Estimates, from a fitted model

# ML-estimated heat of formation [eV/atom]
Nd6Mn5Ni3Se2S18 | -1.5
PrPb2Br7 | -1.5
MnN6 | 0.50
Ti2Fe3Ge | -0.48
GdNi0.2Co0.8O2.968 | -2.6
Rb2SnSi2O7 | -2.7
Fe1.906P0.0555V0.0011O3 | -1.7
PdIr2 | 0.04